Learned estimates of DFT results for possibly hypothetical materials (not simulated directly)

[ML-r2SCAN meta-GGA] In1 N5 Si1 Zr2 in P21/m, neutral N vacancy (V_N), N-rich chemical potentials: ΔE_f = 2.1 eV
[ML-r2SCAN meta-GGA] Mg2 Si3 Zn1 in Fmmm, neutral Zn vacancy (V_Zn), Zn-rich chemical potentials: ΔE_f = 0.6 eV
[ML-r2SCAN+U] MgV2O4 in I41/a, neutral Mg vacancy, Mg-rich: ΔE_f = 4.9 eV
[ML-r2SCAN meta-GGA] Ca3Al2N4 in C2/m, neutral Ca vacancy, Ca-rich: ΔE_f = 5.0 eV
[ML-HSE06 hybrid DFT] anhydrous potassium alum in C2/m, neutral O vacancy (V_O), O-rich chemical potentials: ΔE_f = 2.9 eV
[ML-r2SCAN+U] Br1 Ca2 Ni1 O3 in P4/nmm, neutral Ni vacancy (V_Ni), Ni-rich chemical potentials: ΔE_f = 3.8 eV
[ML-r2SCAN meta-GGA] Be2GaPN4 in Pmn21, neutral Ga vacancy, Ga-rich: ΔE_f = 7.4 eV
[ML-r2SCAN meta-GGA] Fe4 Ga3 Zr1 in Cm, neutral Fe vacancy (V_Fe), Fe-rich chemical potentials: ΔE_f = 0.6 eV
[ML-r2SCAN+rVV10] Cs2Sb4S7 in I-42m, neutral S vacancy, S-rich: ΔE_f = 1.3 eV
[ML-r2SCAN meta-GGA] Cs12 H12 Ra1 in P31c, neutral H vacancy (V_H), H-rich chemical potentials: ΔE_f = 0.6 eV
[ML-r2SCAN+rVV10] Hf1 P6 Zr5 in C2/m, neutral P vacancy (V_P), P-rich chemical potentials: ΔE_f = 3.5 eV
[ML-r2SCAN meta-GGA] scandium orthoaluminate in Pnma, neutral Sc vacancy (V_Sc), Sc-rich chemical potentials: ΔE_f = 14.1 eV
[ML-r2SCAN meta-GGA] silver thioaluminate in R-3m, neutral S vacancy (V_S), S-rich chemical potentials: ΔE_f = 2.7 eV
[ML-r2SCAN meta-GGA] Ni1 Si2 Sr1 in Cmcm, neutral Si vacancy (V_Si), Si-rich chemical potentials: ΔE_f = 1.5 eV
[ML-r2SCAN meta-GGA] Y2Mo3N6 in P-62m, neutral N vacancy, N-rich: ΔE_f = 2.4 eV
[ML-r2SCAN meta-GGA] thortveitite-type copper diarsenate, neutral As vacancy (V_As), As-rich chemical potentials: ΔE_f = 7.2 eV
[ML-r2SCAN meta-GGA] Co1 P3 Te2 W4 Y2 in Amm2, neutral W vacancy (V_W), W-rich chemical potentials: ΔE_f = 1.3 eV
[ML-r2SCAN+U] O7 Pb1 Te2 in P212121, neutral Te vacancy (V_Te), Te-rich chemical potentials: ΔE_f = 7.2 eV
[ML-r2SCAN meta-GGA] LuTaO3 in Pnma, neutral O vacancy, O-rich: ΔE_f = 6.1 eV
[ML-r2SCAN meta-GGA] Cu9 Ni2 Y3 in Immm, neutral Cu vacancy (V_Cu), Cu-rich chemical potentials: ΔE_f = 0.9 eV
[ML-r2SCAN meta-GGA] Au1 Ru3 Sc4 in P4/mmm, neutral Sc vacancy (V_Sc), Sc-rich chemical potentials: ΔE_f = 3.7 eV
[ML-r2SCAN+rVV10] O8 Se2 Zr1 in P-3m1, neutral Zr vacancy (V_Zr), Zr-rich chemical potentials: ΔE_f = 16.0 eV
[ML-r2SCAN meta-GGA] Ge6 O8 Ru1 in Fm-3m, neutral O vacancy (V_O), O-rich chemical potentials: ΔE_f = 3.7 eV
[ML-r2SCAN meta-GGA] As6 Nb4 O10 Sr5 in I4/mmm, neutral As vacancy (V_As), As-rich chemical potentials: ΔE_f = 0.9 eV